Calculated results with some random noise added

{"formula": "monoclinic HfO2", "case": "interstitial H atom in the first coordination shell of a single F atom replacing O", "xc": "approximate HSE06", "reaction energy gain for F_O(-1) + H_i(-1) → F_O–H_i(-2) [eV]": 0.73}
{"formula": "bulk hexagonal BN", "case": "nearest-neighbour pair of a single O atom replacing N and O occupying one N site", "xc": "approximate HSE06", "remark": "the host may rearrange around O_N–O_N(-2)", "energy lowering upon pairing, O_N(-1) + O_N(-1) → O_N–O_N(-2) [eV]": 2.32}
{"formula": "HfSiO4", "sg": "I41/amd", "case": "Al_Si-Al_Si pair", "xc": "approximate HSE06", "0/-2 thermodynamic level (from VBM) [eV]": 1.37}
{"formula": "wurtzite GaN", "case": "complex of a Cd_Ga substitution and phosphorus replacing a nitrogen atom", "xc": "approximate HSE06", "remark": "Cd_Ga–P_N can rearrange into a lower defect", "binding energy (Fermi level at mid-gap) [eV]": -0.16}